Machine-learning estimates, not calculations

hexagonal La2O3, Fe substituting for La in the first coordination shell of a single O vacancy
functional: ML-predicted HSE06
remark: shallow levels aren't counted
+2/+1 ionization level above the VBM: 2.44 eV

monoclinic Ga2O3, Ta on the Ga site paired with a H_i interstitial
functional: surrogate HSE06
remark: shallow levels aren't counted
ε(+3/+2) referenced to the valence band edge: 3 eV

InGaZnO4 (P2/m), W substituting for Ga in the first coordination shell of the Ca_Ga substitutional defect, an ordered alloy
functional: ML-predicted HSE06
remark: shallow levels aren't counted
+1/0 level relative to the VBM: 2.96 eV

zinc-blende GaSb (F-43m), F at an interstitial site adjacent to the C_Sb substitutional defect
functional: ML-estimated HSE06
binding energy for C_Sb(-1) + F_i(+1) → C_Sb–F_i(0): 0.65 eV

rutile TiO2 (P42/mnm), O vacancy directly beside interstitial Be
functional: ML-HSE06
reaction energy gain for v_O(0) + Be_i(+1) → v_O–Be_i(+1): 0.39 eV

germanium, 1NN complex of Sb on the Ge sublattice with an interstitial Na atom
functional: estimated HSE06
complex binding energy with E_F at mid-gap: -0.29 eV

ferroelectric orthorhombic HfO2, first-neighbour pair formed by an extra Cr atom between lattice sites and Cu substituting for Hf
functional: ML-estimated HSE06
binding energy of the pair in charge state +3: 2.36 eV

SiC (F-43m), Mn_i [0], 3C
functional: surrogate r2SCAN
activation energy for migration: 2.13 eV

silicon, Zr_int [+2]
functional: ML-estimated HSE06
migration barrier: 1.9 eV

CuAu-I ordered InGaAs2 (P-4m2), F on As's site next to O on As's site, an ordered alloy
functional: ML-predicted HSE06
pair binding energy (F_As(0) + O_As(+1) → F_As–O_As(+1)): 0.69 eV

ZnS, Be_int^+2, zinc-blende
functional: ML-estimated HSE06
migration barrier: 0.85 eV

α-GaN, vacant Ga site paired with a C_i interstitial
functional: ML-estimated HSE06
association energy for v_Ga(0) + C_i(+2) → v_Ga–C_i(+2): 4.35 eV

ZrSiO4 (I41/amd), migration of interstitial Br, zircon-type, charge +3
functional: ML-estimated HSE06
migration barrier: 1.1 eV

α-quartz SiO2 (P3221), vacancy of O next to interstitial H
functional: ML-estimated HSE06
complex binding energy, v_O(0) + H_i(+1) → v_O–H_i(+1): 0.99 eV

α-Al2O3, Lu on Al's site next to interstitial Mn
functional: estimated HSE06
binding energy (positive if they attract) (Fermi level at the valence band's top): -0.22 eV

cubic Y2O3 (Ia-3), one Cl atom in an interstitial position and substitutional Si on the Y site side by side
functional: surrogate HSE06
fixed-charge binding energy (q = -2): 0.6 eV

zinc-blende CdTe (F-43m), interstitial Cr next to interstitial vanadium (V, which isn't a vacancy)
functional: ML-HSE
remark: shallow levels aren't counted
charge-state transition level (2+/+) referenced to the VBM: 0.55 eV

diamond (C), Mg on C's site next to interstitial Mn
functional: estimated HSE06
remark: shallow levels aren't counted
0/-1 ionization level above the VBM: 3.64 eV

monoclinic ZrO2, single Fe interstitial paired with a single Be interstitial at nearest-neighbour distance
functional: ML-predicted HSE06
binding energy (positive if they attract) (Be_i(+2) + Fe_i(+2) → Be_i–Fe_i(+4)): -0.48 eV

bixbyite In2O3 (Ia-3), W_In-V_O complex
functional: estimated HSE06
E_B (neutral): 0.15 eV

h-BN (P63/mmc), H_i defect directly beside an extra Mn atom between lattice sites
functional: surrogate HSE06
equilibrium binding energy at the valence band's top: -1.68 eV

Hf0.5Zr0.5O2 in hafnia's polar orthorhombic form, with Hf and Zr in alternate (001) planes, nearest-neighbour configuration of the Ta-on-Hf substitution and substitutional Re on the Hf site
functional: surrogate HSE06
energy lowering upon pairing, Re_Hf(-3) + Ta_Hf(-1) → Re_Hf–Ta_Hf(-4): 0.17 eV

cassiterite (SnO2), Re_Sn substitution beside sodium at a tin site
functional: ML-HSE06
energy gain upon Na_Sn(-2) + Re_Sn(+3) → Na_Sn–Re_Sn(+1): 3.13 eV

ZB GaAs, complex of the As_Ga substitutional defect and W substituting for Ga at nearest-neighbour separation
functional: surrogate HSE06
remark: shallow levels aren't counted
transition level for 0/-1 relative to the VBM: 1.28 eV